Surrogate-model predictions

{"formula": "Ge", "sg": "Fd-3m", "case": "P migration by the interstitial mechanism, diamond-cubic, charge +1", "xc": "ML-predicted DFT (r2SCAN)", "migration barrier [eV]": 0.45}
{"formula": "bixbyite In₂O₃", "case": "lithium-hafnium pair (Liᵢ–Hf_In)", "xc": "ML-estimated hybrid DFT (HSE06)", "binding energy (positive if they attract) (Fermi level at the conduction band's bottom) [eV]": -0.34}
{"formula": "rhombohedral LaAlO₃", "sg": "R-3c, No. 167", "case": "lithium-vacancy pair (Liᵢ–V_La)", "xc": "surrogate hybrid DFT (HSE06)", "binding energy (positive if they attract) (v_La(+1) + Li_i(+1) → v_La–Li_i(+2)) [eV]": 1.5}
{"formula": "Si-I", "case": "iron-carbon pair (Feᵢ–Cᵢ)", "xc": "ML-hybrid DFT (HSE06)", "binding energy (positive if they attract) (C_i(0) + Fe_i(0) → C_i–Fe_i(0)) [eV]": 1.5}
{"formula": "ZnTe (zinc telluride)", "sg": "F-43m, No. 216", "case": "copper-zirconium pair (Cuᵢ–Zr_Zn)", "xc": "estimated hybrid DFT (HSE06)", "binding energy (positive if they attract) (Zr_Zn(0) + Cu_i(-1) → Zr_Zn–Cu_i(-1)) [eV]": 0.47}
{"formula": "wurtzite GaN", "sg": "P63mc", "case": "Cd on Ga's site next to Cl on N's site", "xc": "estimated hybrid DFT (HSE06)", "binding energy (positive if they attract) (between neutral defects) [eV]": 3.79}
{"formula": "4H-SiC", "case": "germanium-arsenic pair (Ge_C–As_C)", "xc": "surrogate hybrid DFT (HSE06)", "binding energy (positive if they attract) (between neutral defects) [eV]": -0.19}
{"formula": "Hf1 O4 Si1", "sg": "I4₁/amd, No. 141", "case": "nitrogen-tin pair (Nᵢ–Sn_Hf)", "xc": "ML-hybrid DFT (HSE06)", "binding energy (positive if they attract) (Sn_Hf(0) + N_i(-2) → Sn_Hf–N_i(-2)) [eV]": 0.41}